Machine-learning estimates, not calculations

YbPd(111)/HfS$_2$(0001) stack by surrogate r2SCAN+rVV10 (remark: this method failed a lab check: work of separation) -> work of separation (WoS) 1.34 J/m²
Nb(110)/Ni$_2$B(101) stack by surrogate r2SCAN+rVV10 -> work of separation (WoS) 4.6 J/m²
P4/nmm HfSiS(001) on P6422 TaSi2(0001) by surrogate r2SCAN+rVV10 -> work of separation (WoS) 1.03 J/m²
Pnma BaBr2(001) on Pbcm TlF(100) by surrogate r2SCAN+rVV10 -> work of separation (WoS) 0.27 J/m²
P-421m BaS3(100) on R-3m TlBiS2(0001) by surrogate r2SCAN+rVV10 -> work of separation (WoS) 0.46 J/m²
Nb(111)/AgBr(111) stack by surrogate r2SCAN+rVV10 (remark: this method failed a lab check: work of separation) -> work of separation (WoS) 2.14 J/m²
trigonal Si$_3$N$_4$(10$\bar{1}$0)/LaTaO$_4$(100) stack by surrogate r2SCAN+rVV10 -> work of separation (WoS) 2.2 J/m²
DyH$_2$(110)/TiO$_2$(101) (I4$_1$/amd) stack by surrogate r2SCAN+rVV10 (remark: this method failed a lab check: work of separation) -> work of separation (WoS) 2.03 J/m²
Pb(111)/AgGaTe$_2$(101) stack by surrogate r2SCAN+rVV10 (remark: this method failed a lab check: work of separation) -> work of separation (WoS) 0.67 J/m²
Pm-3m TiRu(110) on I-42d AgGaTe2(110) by surrogate r2SCAN+rVV10 (remark: this method failed a lab check: work of separation) -> work of separation (WoS) 2.31 J/m²
HfH$_2$(101)/Cr$_2$O$_3$(01$\bar{1}$2) stack by surrogate r2SCAN+rVV10 (remark: this method failed a lab check: work of separation) -> work of separation (WoS) 2.29 J/m²
Pt(100)/Li$_2$S(110) stack by surrogate r2SCAN+rVV10 (remark: this method failed a lab check: work of separation) -> work of separation (WoS) 1.83 J/m²